Machine-learning estimates, not calculations

| compound | space group | system | theory | remark | result |
|---|---|---|---|---|---|
| ZrSiO4 | I4_1/amd | P-Ti pair (P(O)–Ti(Si)) | estimated HSE06 | shallow levels aren't counted | charge-state transition level (2-/3-) referenced to the VBM 6.43 eV |
| rock-salt MgO | Fm-3m | Co(i) migration, singly negative | ML-r2SCAN | - | migration barrier 0.55 eV |
| w-AlN | - | vacancy-vacancy pair (V(N)–V(N)) | ML-HSE06 | - | complex binding energy (energy cost of separating the pair) for V(N) (q = +2) + V(N) (q = +2) → (V(N)–V(N)) (q = +4) -1.09 eV |
| zinc-blende SiC | - | Cl-F pair (Cl(C)–F(i)) | ML-predicted HSE06 | - | complex binding energy (energy cost of separating the pair) for neutral defects 3.52 eV |
| wurtzite GaN | P63mc | Se on N's site next to interstitial Li | ML-estimated HSE06 | - | complex binding energy (energy cost of separating the pair) for Fermi level in the middle of the gap -0.35 eV |
| monoclinic ZrO2 | - | Ta-Fe pair (Ta(Zr)–Fe(i)) | ML-predicted HSE06 | shallow levels aren't counted | charge-state transition level (4+/3+) referenced to the VBM 1.41 eV |
| ordered Hf0.5Zr0.5O2 | Pc | F-Mg pair (F(O)–Mg(Zr)), modeled as an ordered alloy | estimated HSE06 | shallow levels aren't counted | charge-state transition level (-/3-) referenced to the VBM 5.56 eV |
| diamond-cubic Si | Fd-3m | Si-vacancy-assisted migration of Si-site Sn, doubly negative | ML-predicted HSE06 | - | migration barrier 1.59 eV |
| baddeleyite-type HfO2 | - | Lu-N pair (Lu(Hf)–N(O)) | ML-predicted HSE06 | - | complex binding energy (energy cost of separating the pair) for Fermi level at the host's own trapped hole's level 1 eV |
| rutile GeO2 | P42/mnm | Ca on Ge's site next to interstitial Co | ML-HSE06 | - | complex binding energy (energy cost of separating the pair) for Ca(Ge) (q = 0) + Co(i) (q = +3) → (Ca(Ge)–Co(i)) (q = +3) 1.25 eV |
| theta-Al2O3 | - | Re-Sn pair (Re(Al)–Sn(Al)) | ML-estimated HSE06 | - | complex binding energy (energy cost of separating the pair) for Re(Al) (q = 0) + Sn(Al) (q = +1) → (Re(Al)–Sn(Al)) (q = +1) 0.13 eV |
| BN | P63/mmc | Pd migration by the interstitial mechanism, hexagonal, charge +1 | estimated r2SCAN | - | migration barrier 0.24 eV |
| wurtzite ZnO | - | Ag-Se pair (Ag(Zn)–Se(O)) | estimated HSE06 | shallow levels aren't counted | charge-state transition level (3+/+) under the CBM 2.2 eV |
| Si2N2O | Cmc2_1 | Al-Zr pair (Al(Si)–Zr(Si)) | ML-estimated HSE06 | - | complex binding energy (energy cost of separating the pair) for Fermi level at the valence band maximum 0.3 eV |
| diamond-cubic Ge | Fd-3m | vacancy-C pair (V(Ge)–C(i)) | surrogate HSE06 | shallow levels aren't counted | charge-state transition level (0/-) under the CBM 0.43 eV |
| A-La2O3 | - | Zr-N pair (Zr(La)–N(i)) | ML-predicted HSE06 | - | complex binding energy (energy cost of separating the pair) for Zr(La) (q = -1) + N(i) (q = -1) → (Zr(La)–N(i)) (q = -2) 0.6 eV |
| InGaZnO4 | P2/m | As-Zn pair (As(Ga)–Zn(i)), modeled as an ordered alloy | ML-estimated HSE06 | shallow levels aren't counted | charge-state transition level (4+/2+) referenced to the VBM 1.65 eV |
| cubic In2O3 | - | C-Y pair (C(O)–Y(In)) | surrogate HSE06 | - | complex binding energy (energy cost of separating the pair) for Fermi level at the host's own trapped hole's level -0.03 eV |
| diamond (C) | - | Ge-Te pair (Ge(C)–Te(C)) | estimated HSE06 | - | complex binding energy (energy cost of separating the pair) for Fermi level at the conduction band minimum -1.13 eV |
| zinc-blende CdTe | F-43m | Cd-vacancy-assisted migration of Cd-site La, singly negative | surrogate HSE06 | - | migration barrier 1.48 eV |
| cubic Sc2O3 | Ia-3 | N on O's site next to Y on Sc's site | surrogate HSE06 | - | complex binding energy (energy cost of separating the pair) for N(O) (q = -1) + Y(Sc) (q = 0) → (N(O)–Y(Sc)) (q = -1) 0.04 eV |
| bulk 2H-WS2 | P6_3/mmc | P(i) migration, singly positive | ML-r2SCAN | - | migration barrier 1.01 eV |
| beta-Ga2O3 | C2/m | P on O's site next to interstitial Mn | surrogate HSE06 | shallow levels aren't counted | charge-state transition level (0/-) referenced to the VBM 4.16 eV |
| molybdenite (MoS2) | P6_3/mmc | Hf-N pair (Hf(Mo)–N(i)) | ML-predicted HSE06 | - | complex binding energy (energy cost of separating the pair) for neutral defects 1.53 eV |